# Approximate values from a learned model for known or invented materials (not first-principles results)

With ML-r²SCAN, we obtain for Ca2 Li2 S6 U1 [C2/m] a spin wave (SW) bandwidth WSW of 18.4 meV.